# Learned estimates of DFT results for possibly hypothetical materials (not first-principles results)

With ML-r²SCAN+rVV10, we obtain for amorphous germanium-antimony-selenium (6 at.% Ge, 37 at.% Sb and 57 at.% Se) (remark: a learned potential made the glass) a ρ of 5.12 g/cm3.
With ML-r²SCAN+rVV10 with HSE06 band edges, we obtain for Cd(0001) on ZrO2-ended BaZrO3(001) (cubic perovskite structure) an n-type SBH of 1.56 eV.
With ML-r²SCAN+rVV10, we obtain for S5ScTaY (C2/m) an E_f of -1.83 eV per atom.
Calculations on the (10-10) MoZn2 surface (P63/mmc) with ML-RPBE yield an oxygen adsorption energy calculated with the RPBE functional of -1.04 eV.
With ML-r²SCAN, we obtain for Al3La2Ni4 (Cmce) a predicted bandgap energy of 0.00 eV.
Calculations on the (102) Ba5Bi2Cd3Na24Rh surface (P4/mmm) with an ML model of the study of adsorption in HSE06+D4 (starting from r²SCAN+rVV10's structures) yield a H* adsorption energy ΔE_ads (hybrid DFT, HSE06+D4) of -0.56 eV.
With ML-HSE06 with spin–orbit coupling, we obtain for GaSb/GaAs0.5625Sb0.4375 on In0.625Al0.375As(001) (remark: this method failed a lab check) a conduction band offset ΔEc (positive if lower in GaSb) of -0.49 eV.
With ML-r²SCAN, we obtain for F5Fr2K3O15Se5 (P-1) an electron band mass of 0.83 m_0.
Calculations on Ge5N16Sr13Tb21 (P63/mcm) with ML-r²SCAN yield a modulus of rigidity of 45.3 GPa.
Calculations on a MnNi electrode on amorphous HfO2 with ML-r²SCAN (remark: a learned potential made the glass) yield an unrelaxed interfacial separation energy per unit area of 2.05 J/m2.
Calculations on amorphous gallium-arsenic-tellurium-selenium (14 at.% Ga, 53 at.% As, 24 at.% Te and 9 at.% Se) with ML-r²SCAN+D3 (remark: a learned potential made the glass) yield a form. energy of -0.04 eV per atom.
With ML-r²SCAN+rVV10, we obtain for a neutral Ag vacancy in LiTl5Ag4Se10 (I-4) (Ag-rich) a formation energy of 0.93 eV.
With ML-HSE06 with spin–orbit coupling, we obtain for the AlxGa1−xSb (x = 0.25)/InxGa1−xSb (x = 0.5625) interface grown on GaSb(001) (remark: this method failed a lab check) a conduction band offset ΔEc (positive if lower in Al0.25Ga0.75Sb) of -0.34 eV.
Calculations on Hf5K3N13Sc3Ti6 (R3m) with ML-r²SCAN yield a predicted bandgap energy of 0.00 eV.
With ML-HSE, we obtain for Ge3In6Na2Te14 (P-3m1) a predicted bandgap energy of 0.71 eV.
With ML-r²SCAN+rVV10 with HSE06 band edges, we obtain for Ca (111) bonded to Al2O3 (01−12) (corundum structure) an n-type SBH of 2.89 eV.
With ML-r²SCAN, we obtain for amorphous Al22Si15.9O56.5N5.6 (remark: a learned potential made the glass) a static dielectric constant ε0 of 6.79.
With ML-r²SCAN+U, we obtain for Ba2LaUO6 (I4/m) (at 300 K) a lattice contribution to thermal conductivity in the isotopically pure limit of 1.62 W m-1 K-1.
With ML-r²SCAN, we obtain for MgZr6Ni16Pt (Cmmm) a modulus of rigidity of 79 GPa.
Calculations on monolayer arsenene on Ru(11-20) with ML-r²SCAN+rVV10 yield an unrelaxed separation energy per unit area of 4.71 J/m2.
Calculations on a palladium dopant on a selenium site (Pd_Se) in HgMg3Se4 (P-43m) with ML-r²SCAN+rVV10 with HSE06 band edges (remark: further charges may be stable) yield a trap level Et − Ev (+1/0) of 1.08 eV.
With ML-r²SCAN, we obtain for amorphous Mg-doped SiO2 (12 cation % Mg) (remark: a learned potential made the glass) a form. energy of -2.91 eV per atom.
With ML-r²SCAN, we obtain for BeGeRb2S4 (I-4) (temperature: 300) a r2SCAN-BTE orientationally averaged lattice thermal conductivity at 300 K in the isotopically pure limit of 1.43 W m-1 K-1.
With ML-r²SCAN, quasi-harmonic to first order, we obtain for Sc2FeSn6 (Cmmm) a mean linear thermal expansion coefficient at 300 K from r2SCAN of 15.1 ×10⁻⁶ K⁻¹.